Task: estimate the ML-r2SCAN+rVV10 result for Al3Sc (111) bonded to rutile-structured TiO2 (100) (remark: this method failed a lab check).
Answer: ideal work of separation (W_sep) 1.3 J/m2

Task: estimate the ML-r2SCAN+rVV10 result for Hg15Te6Se4F10 in I213, no. 199.
Answer: CBM effective mass 0.4 mₑ